1. amorphous Y62Al28Si10 oxide: ML-HSE06 hybrid DFT (remark: a learned potential made the glass) predicted gap with tail states 5.20 eV
2. BeSiAs2 (I-42d, #122), (Be_Si + Si_Be) defect complex, charge: 0: ML-r2SCAN meta-GGA energy to exchange two nearby atoms 0.96 eV
3. PtNiP (Imma, #74), (010) surface plane: ML-r2SCAN meta-GGA work function 5.18 eV
4. V4Co2SiPbO14 (P21/c, #14): ML-r2SCAN+U hole mass 16.8 m_e